* BaCoAu2Ga (space group P4/mmm): ML-r²SCAN highest plasma frequency 2.71 eV